Within ML-r2SCAN+rVV10, Tl(0001) deposited on Ni$_{2}$B(101) (remark: this method failed a lab check) is found to have an interface separation energy of 2.13 J/m².

Sb substituting for Te in BaPdTe [I4$_{1}$md] (at the defect's most favorable μ limit) was studied in ML-r2SCAN+rVV10 with HSE06 band edges (remark: further charges may be stable), where its energy of defect formation with the Fermi level at the gap centre equals 0.45 eV.

Within an ML model of the study of a defect (r2SCAN+rVV10, against HSE06's band edges), N at an interstitial site in ZnTe (zinc telluride) [P6$_{4}$22] (remark: further charges may be stable) is found to have a formation energy of the defect with the Fermi level at mid-gap, under growth conditions that favour it of 3.13 eV.

the Ti$_{3}$Cu$_{4}$/Ge(111) metal-semiconductor junction was studied in ML-r2SCAN with HSE06 band edges (remark: this method failed a lab check), where its Schottky barrier Φ$_{n}$ equals 0.48 eV.